| Compound | Symmetry | System | Method | Remark | Result |
|---|---|---|---|---|---|
| K11Co13O24 | P1 | - | ML-r²SCAN+U | - | effective electron mass in the c direction 10.4 m0 |
| Hf6MnGe2 | P-62m | - | ML-r2SCAN meta-GGA | - | DOS at the Fermi level 0.71 per eV per atom |
| rhombohedral Sb2Te3 (0001)/palmierite-type Ba3P2O8 (01-15), lattice match 2 | - | - | ML-r²SCAN+rVV10 | - | smallest cross-interface atomic separation 3.13 Å |
| HgFe2O4 | Fd-3m | - | ML-r²SCAN+U | - | net magnetization 0.003 T |
| Au3NbTe4 | P-43m | native Nb interstitial | ML-HSE06 hybrid DFT | further charges may be stable | (0/+) donor level below the conduction band 0.71 eV |
| Sc5Cu12Ni13Rh4 | I-43m | - | ML-r2SCAN meta-GGA | - | E-modulus 174 GPa |
| SnCrTe2 | R-3m | - | ML-r²SCAN+rVV10 | - | cohesive energy Ec including the spin-orbit interaction 3.05 eV atom⁻¹ |
| Sc2HfP3 | C2/m | - | ML-r2SCAN meta-GGA | - | θD 477 K |
| In0.5625Al0.4375As0.4375P0.5625/Ge on GaAs(001) | - | - | ML-HSE06 + SOC | - | predicted Eg(first layer) 1.91 eV |
| La2Mn2B2C | R3m | - | ML-r2SCAN meta-GGA | - | resistivity × MFP along the best axis 21.9 ×10⁻¹⁶ Ω m² |
| K6Li9Zn10Au5S30 | P-1 | - | ML-r²SCAN shifted to the HSE06 gap | - | coefficient of direct absorption for 589 nm light 0.0 per μm |